# Learned estimates of DFT results for known or invented materials

## PtP2O6 in Pmna, Cl on O's site
ML-HSE06 results
remark: further charges may be stable
(0/-1) defect level above the top of the valence band: 2.41 eV

## Ca₂VIr₃ in Pm
ML-r2SCAN results
incompressibility: 134 GPa

## α-In₂Se₃ monolayer (tetrahedral In down) contacted by Ru (0001)
ML-r2SCAN+rVV10 results
W_ad (unrelaxed): 2.20 J/m2

## KTaO₃/SrSnO₃, pseudomorphic on SrTiO₃(001)
an ML model of a dielectric-dependent hybrid + SOC results
remark: this method failed a lab check
band offset CBM(SrSnO₃) − CBM(KTaO₃): 0.48 eV

## KRbAu₂S₄O₁₆ in C2/c
ML-HSE06 results
optical permittivity ε_opt: 2.67

## Bi2WO6 in P42/mnm
ML-r2SCAN results
shear modulus G: 48.8 GPa

## C40 TaGe₂ (101̄0) contact to rock-salt LiI (100)
ML-r2SCAN+rVV10 with HSE06 band edges results
remark: this method failed a lab check
n-type Schottky barrier height: 2.30 eV

## HgSiO3 in C2/c, (11-1) surface, from the bulk band edges
ML-HSE06 results
ionisation energy: 8.16 eV

## MnAl4V6NiO22 in C2/m
ML-r2SCAN+U results
estimated electronic band gap: 0.76 eV

## Pt₃Mn₂Ir (100) in P4/mmm
ML-r2SCAN results
work function φ: 4.55 eV

## Ba₂Ga₆O₁₁ in Pnnm, substitutional nickel impurity at the gallium site (Ni_Ga)
ML-HSE06 results
remark: further charges may be stable
(+1/0) defect level above the top of the valence band: 0.61 eV

## S₅H₄FeN₂O₅ in P2₁
ML-HSE06 results
optical permittivity ε_opt: 3.30

## MgIn₅Ga in P4/mmm
ML-r2SCAN results
incompressibility: 44.1 GPa

## Mg₄TeSe₃ in P4̄3m, tellurium-on-magnesium antisite defect (Te_Mg)
ML-DD-RSH-CAM results
remark: further charges may be stable
(0/-1) defect level above the top of the valence band: 2.77 eV

## CeCuC₂ (111) in Amm2
an ML model of the study of adsorption in HSE06 (starting from r2SCAN's structures) results
energy of adsorption of CH₃ from the Heyd–Scuseria–Ernzerhof (HSE06) functional: -0.09 eV

## Ta₂Al₃V₃W₁₀ in P4/mmm
ML-r2SCAN results
ΔE_f: -0.06 eV/atom